{"compound": "Ce2Ho2Cd2Si3Os", "space_group": "P-1", "method": "ML-DFT (r2SCAN)", "plasmonic quality factor −ε1/ε2 at 633 nm": 0.00}
{"compound": "NbSi5Sb2", "space_group": "P-4m2", "method": "ML-DFT (r2SCAN)", "plasmonic quality factor −ε1/ε2 at 633 nm": 0.06}